Surrogate-model predictions

w-AlN, nearest-neighbor B_Al–Sr_Al pair by ML-DFT-HSE06 (remark: shallow levels aren't counted) -> (+2/+1) level relative to the valence band maximum 0.08 eV
C (Fd-3m), S on C's site next to interstitial Cl by ML-predicted DFT-HSE06 -> binding energy (S_C⁺² + Cl_i⁺¹ → (S_C-Cl_i)⁺³, positive = bound) -2.34 eV